Estimates, from a fitted model

Columns: ML-estimated band gap energy [electronvolts]; ML-estimated bulk modulus B [GPa]
Cs<sub>2</sub>K<sub>0.8</sub>Na<sub>0.2</sub>YF<sub>6</sub> | 9.70, 31.9
ClPb<sub>2</sub> | 1.07, 32.9
Sb2TeS2 | 0.83, 32.3
Cu<sub>6</sub>HfGeSe<sub>8</sub> | 1.07, 59
Li<sub>2</sub>Ti<sub>0.8</sub>Mn<sub>0.2</sub>TeO<sub>6</sub> | 2.59, 113
WK<sub>2</sub>Se<sub>3</sub>O | 2.05, 15.2
CsLu2Ag3Se5 | 1.77, 45.4
K<sub>1.2</sub>Tl<sub>0.8</sub>PdCl<sub>4</sub> | 1.64, 14.4
Zn<sub>2</sub>Ba<sub>2</sub>Sb<sub>2</sub>O | 0.76, 45.9
SnBaK2Se4 | 2.55, 20.2
Mg<sub>4</sub>Ca<sub>9</sub>Ge<sub>6</sub>H<sub>2</sub>O<sub>26</sub> | 5.50, 100
Cu<sub>2</sub>CdGe<sub>0.6</sub>Sn<sub>0.4</sub>Se<sub>4</sub> | 1.10, 62
monoclinic ScCa<sub>2</sub>F<sub>7</sub> (P2<sub>1</sub>/c) | 9.36, 72
TaSiTe3 | 0.34, 40.2
PdTeBr | 0.96, 33.2
Ge<sub>0.95</sub>Sn<sub>0.05</sub>Se | 1.12, 34.2
LiCo<sub>0.83</sub>Al<sub>0.17</sub>O<sub>2</sub> | 1.99, 149
Sn<sub>0.76</sub>Al<sub>0.24</sub>O<sub>2</sub> | 4.19, 217
Sr2SnO3 | 2.73, 58
SbTlO<sub>2</sub> | 2.27, 26.8
CsGa0.8148Al0.0252Cl3 | 4.58, 12.5
Mo<sub>0.29</sub>W<sub>0.71</sub>S<sub>2</sub> | 2.05, 56
Zn<sub>1.044</sub>Sn<sub>0.99</sub>Cu<sub>1.72</sub>Cd<sub>0.116</sub>Se<sub>4</sub> | 1.04, 59
MoSe<sub>1.4</sub>P<sub>0.6</sub> | 1.13, 59